We used a machine-learned model to estimate what the named method would give for every value below; these are not calculations or measurements. Some random noise has been added.

Based on ML-predicted HSE06, the binding energy (positive if they attract) (between neutral defects) for the boron–boron complex (B(i)–B(i)) in α-Ge is estimated at about 2.8 eV.
We consider a complex of one vacancy and three Ge and one Se on adjoining lattice sites in diamond cubic elemental silicon (Fd-3m, #227), for which the ML-predicted HSE06 vacancy-dopant cluster binding energy (amount by which the neutral cluster lies below all its isolated neutral parts) is about 4.09 eV.
The value we adopt for the ML-predicted HSE06 interstitial binding energy (relative to the existing neutral cluster and a distant neutral interstitial, positive if bound) of interstitial cobalt added to the GaV cluster in germanium is about 3.3 eV.
The ML-predicted HSE06 value of the binding energy for neutral defects (positive means attraction) for Pd at an interstitial site complexed with a substitutional Mo atom in diamond cubic Si is 2.66 eV.
The ML-predicted HSE06 data give the Eb (isolated defects minus complex) for neutral pair from neutral constituents for a P–S defect pair (P_Ge–Sᵢ) in α-Ge as about 1.2 eV.
Applied to the complex formed when carbon at an interstitial site joins a vacant site bordered by one Se in substitutional positions in diamond-cubic germanium (Fd$\bar{3}$m, No. 227), ML-predicted HSE06 gives the trapping energy (energy released when the neutral cluster binds one more neutral interstitial) as 3.6 eV.
In ML-predicted HSE06, the binding energy (positive if they attract) (between neutral defects) associated with interstitial B next to interstitial Zr in diamond cubic Si (Fd-3m) is about 1.9 eV.
The predicted Eb (energy cost of separating the pair) for neutral pair from neutral constituents for an arsenic–lanthanum defect pair (As(Ge)–La(Ge)) in diamond-cubic germanium (Fd-3m), using ML-predicted HSE06, is 1.5 eV.
With exchange and correlation described by ML-predicted HSE06, the pair binding energy (neutral pair from neutral constituents, positive = bound) for the Mn-Au pair (Mn_i–Au_Si) in zinc-blende Si0.5Ge0.5 (ordered alloy phase) is about 1.66 eV.
The entry for interstitial Al next to interstitial Ta in zinc-blende SiGe (F-43m, an ordered alloy) records the ML-predicted HSE06 binding energy (positive if they attract) (between neutral defects) as about 0.9 eV.
For a fluorine–sulfur defect pair (Fᵢ–S_Si) in zinc blende Si₀.₅Ge₀.₅ (F-43m, ordered alloy), ML-predicted HSE06 gives the binding energy Eb (> 0 is attractive) for neutral defects as 1.6 eV.
For the Mg-Ru pair (Mg(Ge)–Ru(Ge)) in diamond-cubic germanium, ML-predicted HSE06 gives the Eb (isolated defects minus complex) for neutral pair from neutral constituents as 0.8 eV.
